Task: estimate the ML-r²SCAN+rVV10 with HSE06 band edges result for P4/nmm TaMoN(001) on R-3c AlF3(10-14) (remark: this method failed a lab check).
Answer: E_c − E_F at the interface 2.90 eV

Task: estimate the ML-r²SCAN on a learned potential's paths result for Cu vacancy hopping in CuBSi₂ (space group I4̄2d, tetragonal) (ion charge: 1, path: the easiest).
Answer: migration barrier E_m 1.24 eV

Q: What does ML-r²SCAN with HSE06's shift give for a-Hf-Si-O-N (cation ratio Hf:Si = 77:23, N/(N+O) = 0.5) (remark: a learned potential made the glass; this method failed a lab check)?
A: The predicted band gap energy by the Tauc method is 3.51 eV.

Task: estimate the ML model of a learned potential result for amorphous Si17S44Se39.
Answer: mass density 2.63 g cm⁻³

Task: estimate the ML-HSE06+SOC result for the InAs₁₋ₓPₓ (x = 0.0625)/InₓAl₁₋ₓAs (x = 0.5) heterojunction, coherently strained to (001)-oriented InAs (remark: this method failed a lab check).
Answer: ΔE_c (In₀.₅Al₀.₅As relative to InAs₀.₉₃₇₅P₀.₀₆₂₅) 0.60 eV

Task: estimate the ML-HSE06+SOC result for Al0.3125Ga0.6875As/In0.625Ga0.375As0.0625P0.9375 on InP(001) (remark: this method failed a lab check).
Answer: ΔE_c (In₀.₆₂₅Ga₀.₃₇₅As₀.₀₆₂₅P₀.₉₃₇₅ relative to Al₀.₃₁₂₅Ga₀.₆₈₇₅As) -0.11 eV

Task: estimate the ML-r²SCAN+rVV10 with HSE06 band edges result for TiN(001) on top of Zr-terminated CaZrO₃(010) (orthorhombic perovskite type).
Answer: E_c − E_F at the interface 1.41 eV

Q: What does ML-r²SCAN+rVV10 give for the In(101)/1L-HfS₂ junction?
A: The unrelaxed work of adhesion is 0.50 J/m^2.

Q: What does ML-hybrid DFT (HSE06) give for Cu(BF4)F2 (space group C2/m)?
A: The electronic contribution to the dielectric constant is 2.81.

Q: What does ML-r²SCAN+rVV10 give for Bi₃NaTe₄ (201) (space group Cmmm, orthorhombic)?
A: The workfunction is 4.11 eV.

Task: estimate the ML-hybrid DFT (HSE06) result for Zr2Ta2GaHgSb6 (space group P-4m2).
Answer: predicted band-gap energy 0.00 eV

Q: What does an ML model of the study of a defect (r²SCAN, against HSE06's band edges) give for O at an interstitial site (Oᵢ) in Al₂Mg₃N₄ (space group C2/c, monoclinic) (remark: further charges may be stable)?
A: The energy of formation of the defect with the Fermi energy at the gap centre, in the growth limit that favours it is 3.57 eV.